Estimates from a network trained on simulations (not calculations):

Hf8Nb2ZnNi9 [P3m1] by ML-DFT-r2SCAN -> permittivity at 633 nm (ε2) 20.3